Learned estimates of DFT results for real and hypothetical materials

La$_3$GdGa$_6$C$_4$ (Immm, no. 71) | ML-DFT (PBEsol) | room-temperature resistivity: 57 uOhm cm
Ta$_4$Ti$_2$Ag$_3$C$_3$ (R$\bar{3}$m, no. 166) | ML-r2SCAN meta-GGA | room-temperature resistivity: 31.4 uOhm cm
Y$_3$Se$_2$S (Immm, no. 71) | ML-DFT (PBEsol) | room-temperature resistivity: 31.1 uOhm cm
TiSc$_5$O$_8$ (R$\bar{3}$m, no. 166) | ML-r2SCAN meta-GGA | room-temperature resistivity: 73 uOhm cm
Sc$_2$Ti$_2$FeCu$_6$ (Pm$\bar{3}$m, no. 221) | ML-r2SCAN meta-GGA | room-temperature resistivity: 40.8 uOhm cm
Ir$_5$Si (Cmmm, no. 65) | ML-r2SCAN meta-GGA | room-temperature resistivity: 35.6 uOhm cm
LuAl$_6$Co$_2$Ge$_3$ (F$\bar{4}$3m, no. 216) | ML-r2SCAN meta-GGA | room-temperature resistivity: 45.4 uOhm cm
BaSi9Ni2Mo6Pd26 (P1) | ML-r2SCAN meta-GGA | room-temperature resistivity: 98 uOhm cm